# Surrogate-model predictions for known or invented materials (not simulated directly)

LiBO2 [P-1], neutral B vacancy, B-rich by ML-r²SCAN => formation energy 9.19 eV
Na3SmSb2 [P3], neutral Na vacancy, Na-rich by ML-r²SCAN => formation energy 1.18 eV
Sr4Mg2As2Te3 [P-3m1], neutral Te vacancy, Te-rich by ML-r2SCAN+rVV10 => formation energy 4.62 eV
ScTiC₂ [P4/mmm], neutral point defect V_C, C-rich conditions by ML-r²SCAN => formation energy -0.45 eV
CaPtZn₂ [Pnma], neutral point defect V_Zn, Zn-rich conditions by ML-r²SCAN => formation energy 1.08 eV
CaNbVO₆ [C2/m], neutral point defect Vac_Ca, Ca-rich conditions by ML-r²SCAN => formation energy 11.45 eV
Sc6GePd3C3 [Pm-3m], neutral Pd vacancy, Pd-rich by ML-r²SCAN => formation energy 1.52 eV
NbAgHg [Cmme], neutral point defect V_Nb, Nb-rich conditions by ML-r²SCAN => formation energy 1.71 eV